Calculated results with some random noise added

At the approximate HSE06 level, a nearest-neighbor pair of the O vacancy and substitutional C on the O sublattice in corundum (Al2O3) (remark: the host may rearrange around C_O–v_O(-3); a lower state of C_O–v_O(-3) may be missing) shows a Fermi-level-dependent binding energy at the conduction band's bottom of 0.26 eV.
At the approximate HSE06 level, a vacancy of Ga next to a vacancy of N in wurtzite GaN [P63mc] shows a E_B (neutral) of 4.26 eV.
According to approximate HSE06, Li substituting for Ga in the first coordination shell of Li on the Ga sublattice in β-Ga2O3 (remark: the host may rearrange around Li_Ga–Li_Ga(+1)) has a binding energy for Li_Ga(0) + Li_Ga(+1) → Li_Ga–Li_Ga(+1) of 1.9 eV.
At the approximate HSE06 level, a nitrogen atom occupying an oxygen site paired with strontium in place of one hafnium atom in polar orthorhombic HfO2 shows a complex binding energy, N_O(+2) + Sr_Hf(-2) → N_O–Sr_Hf(0) of 1.19 eV.